ML-r2SCAN+rVV10 gives the Ir (001)–MoN (101̄1) (δ-MoN type) interface (remark: this method failed a lab check) a work of separation of 4.68 J/m². ML-DFT-r2SCAN predicts that O and Si on each other's sites in SiGeO4 (R-3) (charge: 0) has an energy to exchange two nearby atoms of 11.21 eV. ML-r2SCAN with HSE06 band edges predicts that Mo₂N on top of β-Ga₂O₃ (2̄01) (remark: this method failed a lab check) has an electron barrier of 0.20 eV. ML-HSEsol predicts that MgCu2HfS4 (C2/c) has an electronic permittivity of 6.73. an ML model of the study of adsorption in HSE06+D4 (starting from r2SCAN's structures) gives the FeCa₂C₄(120) surface (Ibam) an adsorption energy of S by HSE06+D4 of -2.08 eV. ML-DFT-r2SCAN predicts that Sr₁₁Cu₄GeAu₄ (I4/mmm) has a formation energy of -0.40 eV/atom. ML-r2SCAN+rVV10 predicts that the (11-20) surface of Nb3AsTe3 (P63/m) has a surface energy of 1.08 J/m2. ML-r2SCAN with HSE06 band edges gives VPt₂ on top of AlGaN₂ (0001̄) (remark: this method failed a lab check) an electron barrier of 1.97 eV.